Compound, Symmetry, System, Theory, Result
RbBiHgO3, "P3m1, No. 156", -, ML-r2SCAN meta-GGA, mh* 2.32 m₀
Rb2ZnSnTe4, "I-42m, No. 121", -, ML-r2SCAN+rVV10, mh* 0.79 m₀
Na2HfTeO6, R-3, -, ML-r2SCAN meta-GGA, mh* 3.00 m₀
Ti2CN4, "Pnma, No. 62", -, ML-r2SCAN+rVV10, mh* 0.95 m₀
N10H18O7, "P2_1, No. 4", -, ML-r2SCAN+rVV10, mh* 13.9 m₀
Ca2TaVO6, "P-1, No. 2", -, ML-r2SCAN+U, mh* 8.9 m₀
Sr3TeSe2, Immm, -, ML-r2SCAN+rVV10, mh* 0.66 m₀
Tl6H9NO4, "P2_12_12_1, No. 19", -, ML-r2SCAN+rVV10, mh* 1.40 m₀
LiRhSiO4, Cm, -, ML-r2SCAN meta-GGA, mh* 3.6 m₀
Zr11NbO24, "P1, No. 1", -, ML-r2SCAN+U, mh* 19.5 m₀
PbPtO3, "R3c, No. 161", -, ML-r2SCAN+U, mh* 1.44 m₀
Bi2In4S9, P21/m, -, "an ML model of a calculation of effective masses (r2SCAN on HSE06+D3's structure, without spin-orbit coupling)", average effective mass of holes 1.97 m₀
Li2CeSb2S6, C2/m, -, ML-r2SCAN+rVV10, mh* 0.75 m₀
Y3BiOF10, "Imma, No. 74", -, ML-r2SCAN meta-GGA, mh* 3.6 m₀
In2SnS4, "Pnma, No. 62", carriers: holes, "ML-HSE06 with spin-orbit coupling where it matters, averaged at 300 K, over all directions", average effective mass of holes with the HSE06 hybrid functional 0.85 m₀
NaAlSiO4, "Pca2_1, No. 29", -, ML-r2SCAN meta-GGA, mh* 7.4 m₀
BaRhAgH6, "F-43m, No. 216", -, ML-r2SCAN meta-GGA, mh* 2.30 m₀
Ta10H18ZnCl2F2N2O4, "P2_1, No. 4", -, ML-r2SCAN+rVV10, mh* 3.22 m₀
LiAg2SbSeF12, "P312, No. 149", -, ML-r2SCAN meta-GGA, mh* 7.8 m₀
FrCs3Se2, "C2/m, No. 12", -, ML-r2SCAN meta-GGA, mh* 3.8 m₀
Mg5SeS4, P1, -, ML-r2SCAN+rVV10, mh* 1.80 m₀
PbWSiN4, P63, -, ML-r2SCAN meta-GGA, mh* 1.78 m₀
K3Na2Au3Hf4O12, "C2/m, No. 12", -, ML-r2SCAN meta-GGA, mh* 1.48 m₀
Fe2Ga5O16, P2/c, -, ML-r2SCAN+U, mh* 7.7 m₀
BaYMnS4, "P-1, No. 2", -, ML-r2SCAN meta-GGA, mh* 2.97 m₀
SnGeSe4, "Pmmn, No. 59", -, ML-r2SCAN+rVV10, mh* 0.90 m₀
KLi2ScBr6, "R3, No. 146", -, ML-r2SCAN+rVV10, mh* 4.8 m₀
Rb3Cd2Br7, "I4/mmm, No. 139", -, ML-r2SCAN+rVV10, mh* 1.80 m₀
C10H12O4, P21/c, -, ML-r2SCAN+rVV10, mh* 5.7 m₀
Sr8US3N9, R3, -, ML-r2SCAN meta-GGA, mh* 8.0 m₀
Se20H15ICl3S, P21, -, ML-r2SCAN+rVV10, mh* 6.8 m₀
Rb2Ca3CeSe6, "C2/m, No. 12", -, ML-r2SCAN+rVV10, mh* 1.94 m₀